Estimates, from a fitted model

For each compound: ML-estimated elastic modulus E [GPa]; ML-estimated Debye temperature θ_D [kelvins]; ML-estimated enthalpy of formation [eV/atom]
Sr4HfTi4N: 42.3 210 -0.27
Mn5P8S2O28: 86 470 -2.3
ScB4H20Bi: 20.2 270 -0.05
S0.8Nb0.2C: 18.8 210 0.06
Ba3Hf2S7: 84 270 -2.1
Zr3V2Ti2N: 163 340 -0.58
AlTi3SN: 239 580 -1.4
Si5Pd6 (space group C2/c): 163 330 -0.58
Fe0.93Ni0.07: 187 430 0.00
La2Ta3PO13: 148 380 -3.3
Zn6Al6Rb4O17: 109 420 -2.6
V2Ti: 82 290 -0.04
Cu0.6Pd0.4: 133 310 -0.13
Ti7Lu6BaO24: 242 490 -3.6
O0.85Ge0.15: 34.4 280 -0.56
Nb1.51Zr1.49: 64 190 -0.06
Cu2Ca4BaO4: 85 350 -2.2
Gd3Si2 (space group P4/mbm): 105 270 -0.80
TaGe: 226 320 -0.33
Fe1.66Ge2.34N0.86: 199 430 -0.13
Ti0.2V0.8C: 473 940 -0.63
Nb10Si7 (space group P6_3/mcm): 300 520 -0.68
Cu0.35V0.65C (space group Fm-3m): 278 650 -0.20
CoMgSi: 159 480 -0.37
Zr4TiH6C3N5: 178 530 -0.9
Hf0.1Ti0.9Cu2: 148 360 -0.12
TiB0.2275C0.6825: 419 900 -1.0
Zn0.103Fe0.009Se0.885O0.0018: 25.1 160 -0.15
SrSm2Dy2O7: 171 400 -3.7
CrCl2.25F0.75: 45.9 280 -1.8
NB0.833Te0.147: 111 500 -0.8
Cu2Cr0.01Ge0.99Se3: 61 250 -0.29